Estimates, from a fitted model

# ML-estimated volume per atom V₀ [Å³]
TbCu₉Si₄ is 13.25
CNi2Tl is 13.17
HfSeO₅ is 14.56
Yb₂Zn is 29.5
NaLi2As5H10O19 is 11.00
Sr₄Ni₂O₅ is 15.29
BaAg2Te2 (Pnma) is 29.7
CoH12C6O6 is 8.89